According to ML-r2SCAN+rVV10, amorphous 45Ga2O3–42Ta2O5–13P2O5 (mol%) (remark: a learned potential made the glass) has a volumetric mass density of 5.77 g cm⁻³. At the ML-r2SCAN+rVV10 level, amorphous 33.1In2O3-24.4Ga2O3-42.5ZnO (mol%) (remark: a learned potential made the glass) shows a volumetric mass density of 6.09 g cm⁻³. At the ML-r2SCAN+rVV10 level, amorphous 48.7In2O3-19.3Ga2O3-31.9SnO2 (mol%) (remark: a learned potential made the glass) shows a volumetric mass density of 6.52 g cm⁻³. At the ML-r2SCAN+rVV10 level, amorphous Ti52Sr48 oxide (remark: a learned potential made the glass) shows a volumetric mass density of 4.16 g cm⁻³.